Approximate values from a learned model for known or invented materials (not first-principles results)

When In₂HfCa₃C₂ (P3m1) is calculated with ML-r²SCAN, the cohesive energy (E_coh) is 4.5 eV atom⁻¹.
When Pt₂SnLaSi₂ (P3̄m1) is calculated with ML-r²SCAN (remark: probably metallic, and in good metals electrons carry most of the heat), the amorphous limit of the lattice thermal conductivity is 0.64 W m⁻¹ K⁻¹.